crystal, space group, functional, hydrostatic bulk modulus [GPa]
Hf3NiB16Mo8, P31m, ML-DFT-r2SCAN, 287